| Crystal | Functional | Remark | Result |
|---|---|---|---|
| Sr<sub>x</sub>Ca<sub>1−x</sub>HfO<sub>3</sub> (x = 0.5)/BaSnO<sub>3</sub> heterostructure (substrate: KTaO<sub>3</sub>(001)) | an ML model of a dielectric-dependent hybrid + spin-orbit coupling | this method failed a lab check | conduction band discontinuity ΔE<sub>c</sub> (positive if higher in BaSnO<sub>3</sub>) -3.03 eV |
| KNb<sub>x</sub>Sb<sub>1−x</sub>O<sub>3</sub> (x = 0.75)/KTaO<sub>3</sub> heterostructure (substrate: Ba<sub>0.5</sub>Pb<sub>0.5</sub>TiO<sub>3</sub>(001)) | an ML model of a dielectric-dependent hybrid + spin-orbit coupling | this method failed a lab check | conduction band discontinuity ΔE<sub>c</sub> (positive if higher in KTaO<sub>3</sub>) 0.59 eV |
| YScO3/Ba0.5Sr0.5Zr0.75Sn0.25O3 on BaSnO3(001) | an ML model of a dielectric-dependent hybrid + spin-orbit coupling | this method failed a lab check | conduction band discontinuity ΔE<sub>c</sub> (positive if higher in Ba<sub>0.5</sub>Sr<sub>0.5</sub>Zr<sub>0.75</sub>Sn<sub>0.25</sub>O<sub>3</sub>) -0.72 eV |
| β-Al<sub>x</sub>In<sub>1−x</sub>GaO<sub>3</sub> (x = 0.75)/β-Al<sub>0.5</sub>In<sub>0.25</sub>Ga<sub>1.25</sub>O<sub>3</sub> heterostructure (substrate: β-Al<sub>0.75</sub>In<sub>0.5</sub>Ga<sub>0.75</sub>O<sub>3</sub>(010)) | an ML model of a dielectric-dependent hybrid + spin-orbit coupling | this method failed a lab check | conduction band discontinuity ΔE<sub>c</sub> (positive if higher in β-Al<sub>0.5</sub>In<sub>0.25</sub>Ga<sub>1.25</sub>O<sub>3</sub>) -0.27 eV |
| BiY<sub>0.75</sub>Al<sub>0.25</sub>O<sub>3</sub>/BiGaO<sub>3</sub> grown on KTaO<sub>3</sub>(001) | an ML model of a dielectric-dependent hybrid + spin-orbit coupling | this method failed a lab check | conduction band discontinuity ΔE<sub>c</sub> (positive if higher in BiGaO<sub>3</sub>) -0.53 eV |
| β-AlIn<sub>x</sub>Ga<sub>1−x</sub>O<sub>3</sub> (x = 0.5)/β-Al<sub>1.25</sub>In<sub>0.5</sub>Ga<sub>0.25</sub>O<sub>3</sub> heterostructure (substrate: β-Al<sub>0.75</sub>In<sub>0.25</sub>GaO<sub>3</sub>(001)) | an ML model of a dielectric-dependent hybrid + spin-orbit coupling | this method failed a lab check | conduction band discontinuity ΔE<sub>c</sub> (positive if higher in β-Al<sub>1.25</sub>In<sub>0.5</sub>Ga<sub>0.25</sub>O<sub>3</sub>) 0.32 eV |
| β-(Al<sub>x</sub>Ga<sub>1−x</sub>)<sub>2</sub>O<sub>3</sub> (x = 0.375)/β-(Al<sub>x</sub>Ga<sub>1−x</sub>)<sub>2</sub>O<sub>3</sub> (x = 0.625) heterostructure (substrate: β-Al<sub>0.5</sub>In<sub>0.25</sub>Ga<sub>1.25</sub>O<sub>3</sub>(001)) | an ML model of a dielectric-dependent hybrid + spin-orbit coupling | this method failed a lab check | conduction band discontinuity ΔE<sub>c</sub> (positive if higher in β-Al<sub>1.25</sub>Ga<sub>0.75</sub>O<sub>3</sub>) 0.46 eV |
| SrSn<sub>x</sub>Ti<sub>1−x</sub>O<sub>3</sub> (x = 0.25)/PbHf<sub>x</sub>Ge<sub>1−x</sub>O<sub>3</sub> (x = 0.25) heterostructure (substrate: BiSc<sub>0.75</sub>In<sub>0.25</sub>O<sub>3</sub>(001)) | an ML model of a dielectric-dependent hybrid + spin-orbit coupling | this method failed a lab check | conduction band discontinuity ΔE<sub>c</sub> (positive if higher in PbHf<sub>0.25</sub>Ge<sub>0.75</sub>O<sub>3</sub>) 0.05 eV |
| Ca<sub>0.5</sub>Pb<sub>0.5</sub>Zr<sub>0.25</sub>Hf<sub>0.75</sub>O<sub>3</sub>/Ba<sub>x</sub>Sr<sub>1−x</sub>TiO<sub>3</sub> (x = 0.5) heterostructure (substrate: PrScO<sub>3</sub>(001)) | an ML model of a dielectric-dependent hybrid + spin-orbit coupling | this method failed a lab check | conduction band discontinuity ΔE<sub>c</sub> (positive if higher in Ba<sub>0.5</sub>Sr<sub>0.5</sub>TiO<sub>3</sub>) -1.91 eV |
| KTa<sub>x</sub>Nb<sub>1−x</sub>O<sub>3</sub> (x = 0.5)/SrSnO<sub>3</sub> heterostructure (substrate: SrTiO<sub>3</sub>(001)) | an ML model of a dielectric-dependent hybrid + spin-orbit coupling | this method failed a lab check | conduction band discontinuity ΔE<sub>c</sub> (positive if higher in SrSnO<sub>3</sub>) 0.86 eV |
| KTaO<sub>3</sub>/Sr<sub>0.5</sub>Ca<sub>0.5</sub>Zr<sub>0.75</sub>Ti<sub>0.25</sub>O<sub>3</sub> heterostructure (substrate: BaHf<sub>0.5</sub>Sn<sub>0.5</sub>O<sub>3</sub>(001)) | an ML model of a dielectric-dependent hybrid + spin-orbit coupling | this method failed a lab check | conduction band discontinuity ΔE<sub>c</sub> (positive if higher in Sr<sub>0.5</sub>Ca<sub>0.5</sub>Zr<sub>0.75</sub>Ti<sub>0.25</sub>O<sub>3</sub>) 0.82 eV |
| β-AlIn<sub>x</sub>Ga<sub>1−x</sub>O<sub>3</sub> (x = 0.25)/β-Al<sub>0.25</sub>In<sub>0.5</sub>Ga<sub>1.25</sub>O<sub>3</sub> heterostructure (substrate: β-Al<sub>0.5</sub>In<sub>0.25</sub>Ga<sub>1.25</sub>O<sub>3</sub>(001)) | an ML model of a dielectric-dependent hybrid + spin-orbit coupling | this method failed a lab check | conduction band discontinuity ΔE<sub>c</sub> (positive if higher in β-Al<sub>0.25</sub>In<sub>0.5</sub>Ga<sub>1.25</sub>O<sub>3</sub>) -0.69 eV |
| KTaO<sub>3</sub>/PbSnO<sub>3</sub> heterostructure (substrate: Ba<sub>0.5</sub>Ca<sub>0.5</sub>Hf<sub>0.25</sub>Sn<sub>0.75</sub>O<sub>3</sub>(001)) | an ML model of a dielectric-dependent hybrid + spin-orbit coupling | this method failed a lab check | conduction band discontinuity ΔE<sub>c</sub> (positive if higher in PbSnO<sub>3</sub>) -0.07 eV |
| β-(Al<sub>x</sub>Ga<sub>1−x</sub>)<sub>2</sub>O<sub>3</sub> (x = 0.125)/β-Ga<sub>2</sub>O<sub>3</sub> heterostructure (substrate: β-Al<sub>0.25</sub>In<sub>0.25</sub>Ga<sub>1.5</sub>O<sub>3</sub>(−201)) | an ML model of a dielectric-dependent hybrid + spin-orbit coupling | this method failed a lab check | conduction band discontinuity ΔE<sub>c</sub> (positive if higher in β-Ga<sub>2</sub>O<sub>3</sub>) -0.16 eV |
| PbSnO3/BaHf0.75Sn0.25O3 on KTaO3(001) | an ML model of a dielectric-dependent hybrid + spin-orbit coupling | this method failed a lab check | conduction band discontinuity ΔE<sub>c</sub> (positive if higher in BaHf<sub>0.75</sub>Sn<sub>0.25</sub>O<sub>3</sub>) 2.36 eV |
| Ba0.5Ca0.5TiO3/Ba0.5Sr0.5HfO3 on KTaO3(001) | an ML model of a dielectric-dependent hybrid + spin-orbit coupling | this method failed a lab check | conduction band discontinuity ΔE<sub>c</sub> (positive if higher in Ba<sub>0.5</sub>Sr<sub>0.5</sub>HfO<sub>3</sub>) 2.00 eV |
| Na0.5Ag0.5NbO3/K0.5Na0.5Ta0.25Nb0.75O3 on PrScO3(001) | an ML model of a dielectric-dependent hybrid + spin-orbit coupling | this method failed a lab check | conduction band discontinuity ΔE<sub>c</sub> (positive if higher in K<sub>0.5</sub>Na<sub>0.5</sub>Ta<sub>0.25</sub>Nb<sub>0.75</sub>O<sub>3</sub>) 0.02 eV |
| β-Al<sub>1.5</sub>In<sub>0.25</sub>Ga<sub>0.25</sub>O<sub>3</sub>/β-Al<sub>0.25</sub>In<sub>0.5</sub>Ga<sub>1.25</sub>O<sub>3</sub> heterostructure (substrate: β-Al<sub>1.5</sub>In<sub>0.25</sub>Ga<sub>0.25</sub>O<sub>3</sub>(001)) | an ML model of a dielectric-dependent hybrid + spin-orbit coupling | this method failed a lab check | conduction band discontinuity ΔE<sub>c</sub> (positive if higher in β-Al<sub>0.25</sub>In<sub>0.5</sub>Ga<sub>1.25</sub>O<sub>3</sub>) -1.10 eV |
| β-(Al<sub>x</sub>Ga<sub>1−x</sub>)<sub>2</sub>O<sub>3</sub> (x = 0.125)/β-Al<sub>0.75</sub>In<sub>0.5</sub>Ga<sub>0.75</sub>O<sub>3</sub> heterostructure (substrate: β-AlGaO<sub>3</sub>(001)) | an ML model of a dielectric-dependent hybrid + spin-orbit coupling | this method failed a lab check | conduction band discontinuity ΔE<sub>c</sub> (positive if higher in β-Al<sub>0.75</sub>In<sub>0.5</sub>Ga<sub>0.75</sub>O<sub>3</sub>) -0.26 eV |
| CaZr<sub>x</sub>Hf<sub>1−x</sub>O<sub>3</sub> (x = 0.5)/Ba<sub>x</sub>Sr<sub>1−x</sub>HfO<sub>3</sub> (x = 0.5) heterostructure (substrate: SrZrO<sub>3</sub>(001)) | an ML model of a dielectric-dependent hybrid + spin-orbit coupling | this method failed a lab check | conduction band discontinuity ΔE<sub>c</sub> (positive if higher in Ba<sub>0.5</sub>Sr<sub>0.5</sub>HfO<sub>3</sub>) -0.28 eV |
| SrSnO3/NaTaO3 on KTaO3(001) | an ML model of a dielectric-dependent hybrid + spin-orbit coupling | this method failed a lab check | conduction band discontinuity ΔE<sub>c</sub> (positive if higher in NaTaO<sub>3</sub>) 0.05 eV |
| SrZr0.75Sn0.25O3/KTa0.5Sb0.5O3 on LaAl0.75Sc0.25O3(001) | an ML model of a dielectric-dependent hybrid + spin-orbit coupling | this method failed a lab check | conduction band discontinuity ΔE<sub>c</sub> (positive if higher in KTa<sub>0.5</sub>Sb<sub>0.5</sub>O<sub>3</sub>) -1.06 eV |
| PbHfO<sub>3</sub>/K<sub>0.5</sub>Na<sub>0.5</sub>Ta<sub>0.75</sub>Nb<sub>0.25</sub>O<sub>3</sub> heterostructure (substrate: KNbO<sub>3</sub>(001)) | an ML model of a dielectric-dependent hybrid + spin-orbit coupling | this method failed a lab check | conduction band discontinuity ΔE<sub>c</sub> (positive if higher in K<sub>0.5</sub>Na<sub>0.5</sub>Ta<sub>0.75</sub>Nb<sub>0.25</sub>O<sub>3</sub>) -0.33 eV |
| K0.5Ag0.5NbO3/Ba0.5Sr0.5TiO3 on BaTiO3(001) | an ML model of a dielectric-dependent hybrid + spin-orbit coupling | this method failed a lab check | conduction band discontinuity ΔE<sub>c</sub> (positive if higher in Ba<sub>0.5</sub>Sr<sub>0.5</sub>TiO<sub>3</sub>) 0.44 eV |
| β-(In<sub>x</sub>Ga<sub>1−x</sub>)<sub>2</sub>O<sub>3</sub> (x = 0.125)/β-(Al<sub>x</sub>Ga<sub>1−x</sub>)<sub>2</sub>O<sub>3</sub> (x = 0.625) heterostructure (substrate: β-In<sub>0.25</sub>Ga<sub>1.75</sub>O<sub>3</sub>(010)) | an ML model of a dielectric-dependent hybrid + spin-orbit coupling | this method failed a lab check | conduction band discontinuity ΔE<sub>c</sub> (positive if higher in β-Al<sub>1.25</sub>Ga<sub>0.75</sub>O<sub>3</sub>) 1.40 eV |
| β-(Al<sub>x</sub>Ga<sub>1−x</sub>)<sub>2</sub>O<sub>3</sub> (x = 0.25)/β-(Al<sub>x</sub>In<sub>1−x</sub>)<sub>2</sub>O<sub>3</sub> (x = 0.75) heterostructure (substrate: β-Al<sub>1.5</sub>Ga<sub>0.5</sub>O<sub>3</sub>(−201)) | an ML model of a dielectric-dependent hybrid + spin-orbit coupling | this method failed a lab check | conduction band discontinuity ΔE<sub>c</sub> (positive if higher in β-Al<sub>1.5</sub>In<sub>0.5</sub>O<sub>3</sub>) 0.52 eV |
| LaLu<sub>x</sub>Y<sub>1−x</sub>O<sub>3</sub> (x = 0.75)/LaAl<sub>x</sub>Sc<sub>1−x</sub>O<sub>3</sub> (x = 0.25) heterostructure (substrate: BiScO<sub>3</sub>(001)) | an ML model of a dielectric-dependent hybrid + spin-orbit coupling | this method failed a lab check | conduction band discontinuity ΔE<sub>c</sub> (positive if higher in LaAl<sub>0.25</sub>Sc<sub>0.75</sub>O<sub>3</sub>) -0.68 eV |
| BaHf<sub>x</sub>Ti<sub>1−x</sub>O<sub>3</sub> (x = 0.75)/LaGa<sub>x</sub>Sc<sub>1−x</sub>O<sub>3</sub> (x = 0.5) heterostructure (substrate: PbZr<sub>0.75</sub>Ti<sub>0.25</sub>O<sub>3</sub>(001)) | an ML model of a dielectric-dependent hybrid + spin-orbit coupling | this method failed a lab check | conduction band discontinuity ΔE<sub>c</sub> (positive if higher in LaGa<sub>0.5</sub>Sc<sub>0.5</sub>O<sub>3</sub>) 2.08 eV |
| NaSbO3/K0.5Na0.5SbO3 on LaGaO3(001) | an ML model of a dielectric-dependent hybrid + spin-orbit coupling | this method failed a lab check | conduction band discontinuity ΔE<sub>c</sub> (positive if higher in K<sub>0.5</sub>Na<sub>0.5</sub>SbO<sub>3</sub>) -0.74 eV |
| Sr<sub>x</sub>Ca<sub>1−x</sub>SnO<sub>3</sub> (x = 0.5)/SrZrO<sub>3</sub> heterostructure (substrate: LaLuO<sub>3</sub>(001)) | an ML model of a dielectric-dependent hybrid + spin-orbit coupling | this method failed a lab check | conduction band discontinuity ΔE<sub>c</sub> (positive if higher in SrZrO<sub>3</sub>) 1.96 eV |
| β-AlIn<sub>x</sub>Ga<sub>1−x</sub>O<sub>3</sub> (x = 0.25)/β-(Al<sub>x</sub>In<sub>1−x</sub>)<sub>2</sub>O<sub>3</sub> (x = 0.75) heterostructure (substrate: β-Al<sub>0.5</sub>Ga<sub>1.5</sub>O<sub>3</sub>(−201)) | an ML model of a dielectric-dependent hybrid + spin-orbit coupling | this method failed a lab check | conduction band discontinuity ΔE<sub>c</sub> (positive if higher in β-Al<sub>1.5</sub>In<sub>0.5</sub>O<sub>3</sub>) 0.35 eV |
| Ba<sub>0.5</sub>Pb<sub>0.5</sub>Hf<sub>0.5</sub>Sn<sub>0.5</sub>O<sub>3</sub>/BaSnO<sub>3</sub> heterostructure (substrate: BaZr<sub>0.5</sub>Ti<sub>0.5</sub>O<sub>3</sub>(001)) | an ML model of a dielectric-dependent hybrid + spin-orbit coupling | this method failed a lab check | conduction band discontinuity ΔE<sub>c</sub> (positive if higher in BaSnO<sub>3</sub>) -2.14 eV |